Machine-learning estimates, not calculations

Compound & Method & Remark & Work of separation W_sep [J/m^2] \\
\hline
SrPd₅(11-21)/CaSb₂O₆(11-20) interface & estimated r2SCAN+rVV10 & this method failed a lab check: work of separation & 1.7 \\